Values estimated by a neural network for possibly hypothetical materials (not calculations)

P-4m2 InGaSb2(100) [zincblende (110)] on P213 FeSi(110) was studied in ML-r2SCAN+rVV10 with HSE06 band edges, where its valence-band offset (InGaSb2 minus FeSi) equals 0.24 eV.
Within ML-r2SCAN meta-GGA, LuZr2VIn3Co3 (P2/m) is found to have an ωp of 2.13 eV.
Within ML-r2SCAN meta-GGA, melt-quenched amorphous Ga22.8Al17.2O60 (remark: a learned potential made the glass) is found to have an energy of formation per atom of -2.62 eV/atom.
Within ML-r2SCAN and HSE06, PtTi9O20 (P21212) is found to have an electronic contribution to the dielectric constant of 5.84.
CaZnO2 (Pna21) was studied in ML-r2SCAN+rVV10, without spin-orbit coupling, over all directions, where its average electron effective mass equals 0.39 m_0.
Within ML-r2SCAN meta-GGA, Dy2SnSe (C2/c) is found to have a bulk resistivity at room temperature of 35.2 micro-ohm cm.
Within an ML model of a dielectric-dependent hybrid+SOC, β-Al0.25In0.5Ga1.25O3/β-AlGaO3 on β-Ga2O3(−201) (remark: this method failed a lab check) is found to have a valence-band offset (β-Al0.25In0.5Ga1.25O3 minus β-AlGaO3) of 0.55 eV.
Within ML-r2SCAN+rVV10, a cubic C (100)/CsICl2 (11-20) stack (remark: this method failed a lab check) is found to have a work of interfacial separation of 0.73 J m⁻².
Within ML-r2SCAN meta-GGA, Zn and Pd on each other's sites in Pd5ZnSe (P4/mmm) (charge: 0) is found to have a site-exchange energy for two neighboring atoms of 1.33 eV.
Within an ML model of the study of adsorption in HSE06 (starting from r2SCAN's structures), a (010)-oriented lanthanum niobate surface (Cmc21) is found to have an E_ads of OH (HSE06) of 2.13 eV.
Within ML-r2SCAN meta-GGA, RbMgI3·6H2O (C2/c) is found to have an estimated bandgap energy of 4.35 eV.
TiMoSi4 (F222) was studied in ML-DFT (PBEsol), where its bulk resistivity at room temperature equals 20.7 micro-ohm cm.
The (112) surface of Co5AlGe (P4/mmm) was studied in ML-r2SCAN meta-GGA, where its electron work function equals 4.78 eV.
P42/mnm IrO2(100) on Cmcm CaPtO3(110) was studied in ML-r2SCAN+rVV10 (remark: this method failed a lab check), where its work of interfacial separation equals 2.93 J m⁻².
Within ML-r2SCAN+rVV10, a TiO2 (101) (I41/amd)/Sr2TiO4 (001) stack (remark: this method failed a lab check) is found to have a work of interfacial separation of 1.01 J m⁻².
Within ML-r2SCAN meta-GGA, B3AsO6 (Cc) is found to have a rigidity modulus of 13.0 GPa.
Within ML-r2SCAN meta-GGA, FrZnSiP3 (P21/c) (at 300 kelvin) is found to have a kL (no isotope scattering) of 1.64 W m-1 K-1.
Within ML-r2SCAN meta-GGA, YSn (Cmcm) is found to have a heat of formation of -0.86 eV/atom.
Within ML-r2SCAN+rVV10, a Mg (0001)/SiO2 (100) (P41212) stack (remark: this method failed a lab check) is found to have a work of interfacial separation of 2.33 J m⁻².
Within ML-r2SCAN+rVV10, CdICl (R3m) is found to have a bulk modulus B of 21.2 GPa.
Within ML-r2SCAN+rVV10, Sr3Sn5S12 (Ia-3d) is found to have an estimated bandgap energy of 0.00 eV.
The point defect O(P) in ruthenium tetraphosphide (P-1) was studied in ML-HSE06 hybrid DFT (remark: further charges may be stable), where its (+/0) CTL above the VBM equals 1.05 eV.
Within an ML model of the study of adsorption in HSE06 (starting from r2SCAN's structures), the (100) face of Pr2VO4(AsO4) (I-4m2) is found to have an E_ads of OH (HSE06) of 2.35 eV.
Within ML-r2SCAN with HSE06 band edges, the point defect V(O) in ScGdO3 (R-3c) (in the growth limit that most favours this defect) (remark: further charges may be stable) is found to have a formation energy ΔEf with the Fermi level at the center of the bandgap of -0.62 eV.
AgAlP2Se6 (2L) was studied in ML-r2SCAN+rVV10 (remark: this method failed a lab check), where its interlayer separation energy equals 0.257 J m⁻².
AgMg2InS4 (Cm) was studied in ML-r2SCAN meta-GGA, where its electronic contribution to the dielectric constant equals 4.97.
Within ML-r2SCAN meta-GGA, a (210)-oriented LiMgPdAl surface (F-43m) is found to have an electron work function of 3.59 eV.
TaO(SbO4) (P4/n) was studied in ML-r2SCAN meta-GGA, where its average electron effective mass equals 0.58 m_0.
Within ML-r2SCAN meta-GGA, Mn2Pt9As (P4/mmm) is found to have an ωp of 3.89 eV.
Ba2SrMgTa2O9 (Cm) was studied in ML-HSE06 hybrid DFT, where its estimated bandgap energy equals 4.68 eV.
Within ML-r2SCAN meta-GGA, TiCrB4 (R-3m) is found to have a bulk resistivity at room temperature of 15.2 micro-ohm cm.
Within ML-r2SCAN+rVV10, Ca2AgAuAs2 (P-6m2) is found to have an estimated bandgap energy of 0.00 eV.